At the ML-r2SCAN level, Na$_2$PbP$_2$O$_7$ [P$\bar{1}$] shows an effective mass of electrons of 1.30 mₑ.